Estimates, from a fitted model

For each compound: ML-estimated κ_L [W/mK]; ML-estimated isotropic shear modulus [GPa]; ML-estimated modulus of elasticity [gigapascals]; ML-estimated Debye temperature θ_D [K]; ML-estimated formation enthalpy [eV per atom]
Ca0.98Fe4Sb11.476As0.604 is 1.57 52 125 296 -0.19
La0.89Fe3.3Si12.02Ni0.7 is 6.2 103 255 633 -0.36
Ca0.98Fe4Sb11.3552S0.7248 is 1.45 51 122 296 -0.22
Ba3Ga2In2Sb10Zn6 is 1.08 24.7 62 210 -0.43
AgAl0.38In0.62Te2 is 0.97 15.4 41.5 167 -0.35
Ti0.9Nb0.1 is 8.1 37.5 99 315 -0.02
Rb2SiP2 is 1.41 10.1 26.2 199 -0.60
BeCu2SnO4 is 6.1 49.0 127 430 -1.61